Machine-learning estimates, not calculations

Q: What does ML-estimated DFT-HSE06 give for the Mo-Ti pair ($\mathrm{Mo_{B}}$–$\mathrm{Ti_{B}}$) in c-BN?
A: The E$_{bind}$ (positive if bound) for neutral pair from neutral constituents is 1.42 eV.

Task: estimate the estimated DFT-HSE06 result for the Sr-Na pair ($\mathrm{Sr_{Hf}}$–$\mathrm{Na_{i}}$) in monoclinic HfO$_{2}$.
Answer: E$_{bind}$ (positive if bound) for neutral pair from neutral constituents 4.66 eV

Task: estimate the ML-DFT-HSE06 result for the C-Sr pair ($\mathrm{C_{O}}$–$\mathrm{Sr_{Sn}}$) in rutile SnO$_{2}$.
Answer: E$_{bind}$ (positive if bound) for $\mathrm{C_{O}}^{2+}$ + $\mathrm{Sr_{Sn}}^{2-}$ → ($\mathrm{C_{O}}$–$\mathrm{Sr_{Sn}}$)$^{0}$ 2.3 eV

Q: What does ML-predicted DFT-HSE06 give for the Si-vacancy pair ($\mathrm{Si_{Cu}}$–$\mathrm{V_{O}}$) in cuprite Cu$_{2}$O?
A: The E$_{bind}$ (positive if bound) for $\mathrm{Si_{Cu}}^{-}$ + $\mathrm{V_{O}}^{0}$ → ($\mathrm{Si_{Cu}}$–$\mathrm{V_{O}}$)$^{-}$ is 0.13 eV.

Q: What does ML-predicted DFT-HSE06 give for the Sr-O pair ($\mathrm{Sr_{Zr}}$–$\mathrm{O_{i}}$) in baddeleyite (ZrO$_{2}$)?
A: The E$_{bind}$ (positive if bound) for $\mathrm{Sr_{Zr}}^{2-}$ + $\mathrm{O_{i}}^{2-}$ → ($\mathrm{Sr_{Zr}}$–$\mathrm{O_{i}}$)$^{4-}$ is -0.13 eV.

Task: estimate the estimated DFT-HSE06 result for the Fe-F pair ($\mathrm{Fe_{Al}}$–$\mathrm{F_{i}}$) in alpha-Al$_{2}$O$_{3}$ [R$\bar{3}$c, #167].
Answer: E$_{bind}$ (positive if bound) for $\mathrm{Fe_{Al}}^{0}$ + $\mathrm{F_{i}}^{0}$ → ($\mathrm{Fe_{Al}}$–$\mathrm{F_{i}}$)$^{0}$ 0.66 eV

Task: estimate the estimated DFT-HSE06 result for the In-W pair ($\mathrm{In_{La}}$–$\mathrm{W_{Al}}$) in rhombohedral perovskite LaAlO$_{3}$.
Answer: E$_{bind}$ (positive if bound) for $\mathrm{In_{La}}^{0}$ + $\mathrm{W_{Al}}^{-}$ + e⁻ → ($\mathrm{In_{La}}$–$\mathrm{W_{Al}}$)$^{2-}$ 0.4 eV

Q: What does surrogate DFT-HSE06 give for Be on Ga's site next to Sc on Ga's site in zinc-blende GaAs [F-43m]?
A: The E$_{bind}$ (positive if bound) for neutral pair from neutral constituents is 0.03 eV.